Compound; Space group; System; Functional; Remark; Result
Ta6NbRh; Amm2; (031) surface; ML-r2SCAN meta-GGA; -; E_vac − EF 4.54 eV
a-CaBTaOx (Ca:B:Ta = 48:43:9); -; -; ML-r2SCAN meta-GGA; a learned potential made the glass; low-frequency dielectric constant 10.2
amorphous Ti53Al34Cr13 oxide; -; -; ML-r2SCAN meta-GGA; a learned potential made the glass; low-frequency dielectric constant 19.0
cubic Fe₃Ge; Pm3̄m; Fe–Ge exchange defect, charge: 0; ML-r2SCAN meta-GGA; -; antisite pair formation energy (nearby sites) 1.84 eV